Learned estimates of DFT results (not first-principles results).

We ran ML-HSE06 on N incorporated on the O sublattice (N(O)) in olivine Mg2GeO4 (remark: further charges may be stable) and found that its transition level above valence band (0/-1) is 2.65 eV.
We ran ML-r2SCAN on a (10-10)-oriented GeO2 surface (R32) and found that its ionization energy is 8.10 eV.